TaPt3 on ZnSe(001) was studied in ML-r2SCAN with HSE06 band edges (remark: this method failed a lab check), where its n-SBH equals 1.4 eV.
Within ML-r2SCAN+rVV10, the (010) surface of Cu2HgSiSeS3 (Pmn21) is found to have an ionisation energy of 5.2 eV.
Within ML-r2SCAN+rVV10, Sn (100)/TiAl-terminated Ti3AlN (001) (antiperovskite structure) (remark: this method failed a lab check) is found to have an interface separation energy of 2.1 J m-2.
A single aluminum impurity atom in Ti (titanium) (P6_3/mmc) was studied in ML-r2SCAN meta-GGA, where its heat of solution with respect to the pure elemental solute equals -1.0 eV.
A (213)-oriented surface of ZnMg10Ge14O39 (I4_1/a) (from the bulk band edges) was studied in ML-r2SCAN meta-GGA, where its ionisation energy equals 7.7 eV.
The (210) surface of Ta6BiGe (F4132) was studied in ML-r2SCAN meta-GGA, where its E_surf equals 2.0 J m-2.
Within ML-r2SCAN and HSE06, rubidium gadolinium fluoride (RbGd3F10) (Fm-3m) is found to have a static ε_r of 9.
Within ML-r2SCAN+rVV10, tantalum selenide (Ta3Se7) (Pmmn) is found to have a formation energy from the elements of -0.8 eV/atom.